Machine-learning estimates, not calculations

[estimated HSE] HfO2 (P21/c), I migration by the interstitial mechanism, monoclinic, charge +1: migration barrier = 1.89 eV